Surrogate-model predictions

YF3 (Pnma), W(i) in the +3 charge state, orthorhombic; ML-estimated HSE06; hopping barrier for long-range diffusion 2.12 eV
AlAs (F-43m), Ca(Al) diffusing via V(Al) [-4], zinc-blende; ML-estimated r2SCAN; activation energy for migration 2.2 eV